{"formula": "Pt3ZnO6", "sg": "Cmmm, orthorhombic", "case": "N incorporated on the O sublattice (N_O)", "xc": "ML-HSE06 hybrid DFT", "remark": "further charges may be stable", "acceptor ionization energy (-/0) [eV]": 0.26}
{"formula": "KSb", "sg": "P2_1/c, monoclinic", "case": "N incorporated on the Sb sublattice (N_Sb)", "xc": "ML-r2SCAN+rVV10 with HSE06 band edges", "remark": "further charges may be stable", "acceptor ionization energy (-/0) [eV]": 1.20}